Approximate values: calculated results with some random noise added.

The table lists the approximate r2SCAN segregation energy from bulk GaAs for Al0.25Ga0.75As on GaAs(001) with F incorporated interstitially at the interface (areal density 0.78 × 10¹⁴ cm⁻²) as about -0.55 eV.
For a Ga dopant on an In site paired with a Zr dopant on an In site (Ga(In)–Zr(In)) in bixbyite In2O3 (Ia-3), the complex binding energy (energy cost of separating the pair) for neutral pair from neutral constituents at the approximate HSE06 level of theory is 0.1 eV.
For Cl migration by the interstitial mechanism in TiO2 (P42/mnm, rutile, charge +1), the approximate HSE06 E_mig along [0 0 1] is 0.69 eV.
For interstitial Ar (Ar(i)) diffusion in HfZrO4 (hafnium zirconium oxide) (Pc, ordered ferroelectric, net charge 0) (remark: r2SCAN's barrier changed by -0.35 eV from the smaller supercell to the larger, so it may not be converged in the cell's size), we find the approximate r2SCAN upper bound on the 3D migration barrier to be about 3.11 eV.
The entry for the CaGe2O5(010) [P-1]/BiOBr(001) [P4/nmm] heterointerface records the approximate r2SCAN+rVV10 with HSE06 band edges valence band offset (film relative to the substrate) as about -2.11 eV.
Q: What is the approximate HSE06 impurity transfer energy from bulk GaN to bulk Al0.25Ga0.75N for Al0.25Ga0.75N on GaN(0001) with Cu incorporated interstitially at the interface (areal density 2.85 × 10¹⁴ cm⁻²)? A: about 0.0 eV.
We consider SrNiF6(11-20) [R-3m] on top of CrN(100) [Fm-3m], for which the approximate r2SCAN+rVV10 work of separation (WoS) is 3.1 J/m^2.
Here the energy barrier for three-dimensional migration for interstitial Co (Co(i)) diffusion in LaAlO3 (lanthanum aluminum oxide) (R-3c, rhombohedral, net charge 0, unpaired electrons: 1) is given by approximate HSE06 as 1.00 eV.
Within the approximate r2SCAN approximation, the segregation energy from bulk Si0.75Ge0.25 for Zn in place of Ge or Si at the interface of Si0.75Ge0.25 on Si(001) (1.69×10¹⁴ per cm²) (remark: the alloy is an ordered stand-in) takes the value about 0.02 eV.
The entry for a Ge dopant on an Al site paired with a Mg dopant on an Al site (Ge(Al)–Mg(Al)) in wurtzite AlN records the approximate HSE06 metastable (-/2-) thermodynamic transition level below the conduction band edge as 0.92 eV.
For an interstitial Li atom at the GaAs-on-Ge(001) interface (areal density 0.78 × 10¹⁴ cm⁻²), we find the approximate r2SCAN segregation energy from bulk GaAs to be about -0.3 eV.
Next is As on Si's site next to a vacancy of O in α-quartz SiO2 (P3221), where approximate HSE06 puts the complex binding energy (energy cost of separating the pair) for neutral pair from neutral constituents at about 1.6 eV.
The approximate r2SCAN value of the impurity transfer energy from bulk GaAs to bulk Al0.5Ga0.5As for Te substituting for As at the Al0.5Ga0.5As/GaAs(001) heterointerface (areal density 1.56 × 10¹⁴ cm⁻²) is 0.03 eV.
At the approximate r2SCAN with HSE06 band edges level, the hole barrier height for YGe on F-terminated diamond(111) (remark: this method failed its lab check) is 4.13 eV.
